Approximate values: calculated results with some random noise added.

For the Ca_Hf–W_Hf pair in baddeleyite-type HfO2, the (2−/3−) charge transition level above the VBM expected from approximate PBE0 is 6.15 eV.
According to approximate r2SCAN, the (0/−) charge transition level above the VBM for the Ga_Hf–Ta_Hf pair in HfZrO4 (#7, an ordered alloy) equals about 4.3 eV.
Density functional theory with approximate PBE0 puts the (0/−) charge transition level above the VBM for the Al_Si–V_N pair in beta-Si3N4 at about 3.72 eV.
Approximate r2SCAN puts the (+/−) charge transition level above the VBM for the Sr_Hf–Ta_Hf pair in HfZrO4 (#7, an ordered alloy) (remark: the host may rearrange around Sr_Hf–Ta_Hf(+1)) at about 0.38 eV.
Based on approximate HSE06, the (0/−) charge transition level above the VBM for the O_N–V_Si pair in beta-Si3N4 (#176) (remark: the host may rearrange around O_N–v_Si(0); the host may rearrange around O_N–v_Si(-1); O_N–v_Si can rearrange into a lower defect) is estimated at about 1.44 eV.
In approximate r2SCAN, the (+/−) charge transition level above the VBM associated with the Ga_Cd–V_Cd pair in zinc-blende CdTe (#216) is about 0.41 eV.
Method: approximate r2SCAN; property: (+/−) charge transition level above the VBM; structure: a P_Si center in sinoite (Si2N2O); value: about 3.75 eV.
